Predictions of a model fitted to DFT for possibly hypothetical materials:

Compound	Functional	Interfacial energy [J m-2]
NbNi3 on CdSe(000-1)	ML-DFT-r2SCAN	0.94